Estimated by a model fitted to DFT

[estimated r2SCAN+rVV10] CuZn(110) on MgF₂(110) (remark: this method failed a lab check: a work of adhesion's change between two substrates): work of separation = 0.47 J/m²
[estimated r2SCAN+rVV10] cubic FeNi₃(111)/trigonal GeO₂(101̄1) stack (remark: this method failed a lab check: work of separation): work of separation = 1.9 J/m²
[estimated r2SCAN+rVV10] R-3m B13C2(01-15) on Fm-3m Rh(111): work of separation = 4.67 J/m²
[estimated r2SCAN+rVV10] cubic CoSi₂(111)/rhombohedral RhF₃(0001) stack (remark: this method failed a lab check: work of separation): work of separation = 3.77 J/m²